Machine-learning estimates, not calculations

L12 NbRh₃(100)/cubic dititanium carbide (100) was studied in ML-estimated r2SCAN+rVV10, where its interfacial work of separation equals 4.3 J/m².
Within ML-estimated r2SCAN+rVV10, monoclinic molybdenum dioxide (010)/MgCu2-type ScNi₂(111) is found to have an interfacial work of separation of 3.2 J/m².
rhombohedral HgIn(11-20)/face-centered cubic palladium(111) was studied in ML-estimated r2SCAN+rVV10, where its interfacial work of separation equals 2.9 J/m².
tetragonal TiAlN₂(001) [rock salt (100)]/orthorhombic AlO₂H(100) was studied in ML-estimated r2SCAN+rVV10 (remark: this method failed a lab check: work of separation), where its interfacial work of separation equals 1.2 J/m².
orthorhombic MgTe₂O₅(001)/B3 aluminum antimonide (110) was studied in ML-estimated r2SCAN+rVV10, where its interfacial work of separation equals 0.6 J/m².
Cu3Au-type HfIr₃(100)/cubic MgSe₂(100) was studied in ML-estimated r2SCAN+rVV10 (remark: this method failed a lab check: work of separation), where its interfacial work of separation equals 2.9 J/m².
Within ML-estimated r2SCAN+rVV10, the tantalum(110)/disilicon dinitride oxide (110) interface (remark: this method failed its lab check) is found to have an interfacial work of separation of 2.6 J/m².
Within ML-estimated r2SCAN+rVV10, cubic zinc selenide (110)/rhombohedral aluminum fluoride (10-14) is found to have an interfacial work of separation of 0.5 J/m².
layered lithium niobite (0001)/hexagonal molybdenum diselenide (0001) was studied in ML-estimated r2SCAN+rVV10, where its interfacial work of separation equals 0.6 J/m².
Cu3Au-type VIr₃(110)/orthorhombic perovskite NdRhO₃(100) was studied in ML-estimated r2SCAN+rVV10 (remark: this method failed a lab check: work of separation), where its interfacial work of separation equals 3.7 J/m².
Within ML-estimated r2SCAN+rVV10, C2/c Cu6Sn5(001) on C2/m TaSb2(20-1) is found to have an interfacial work of separation of 1.4 J/m².
tetragonal copper(I) sulfide (102)/cubic germanium(111) was studied in ML-estimated r2SCAN+rVV10, where its interfacial work of separation equals 1.4 J/m².
hexagonal molybdenum monocarbide (10-10)/3C-Ag(111) was studied in ML-estimated r2SCAN+rVV10, where its interfacial work of separation equals 2.5 J/m².
Pm-3m LaCd(100) on R-3m RbErS2(10-11) was studied in ML-estimated r2SCAN+rVV10 (remark: this method failed a lab check: work of separation), where its interfacial work of separation equals 1.2 J/m².
Within ML-estimated r2SCAN+rVV10, rhombohedral calcium cyanamide (01-12)/rhombohedral lithium cobalt oxide (10-14) is found to have an interfacial work of separation of 1.1 J/m².
cubic lanthanum tristannide (100)/rhombohedral perovskite LaCuO₃(01-12) was studied in ML-estimated r2SCAN+rVV10, where its interfacial work of separation equals 4.6 J/m².